Rough figures, taken from calculations and perturbed at random

approximate HSE run on monoclinic zirconium oxide (space group P2_1/c, monoclinic), N–Sc complex (N_{O}–Sc_{Zr}) finished: transition level above valence band (+1/-2) = 2.07 eV
approximate HSE run on rhombohedral perovskite lanthanum aluminum oxide, Hf–Mg complex (Hf_{Al}–Mg_{Al}) finished: transition level above valence band (+1/0) = 0.52 eV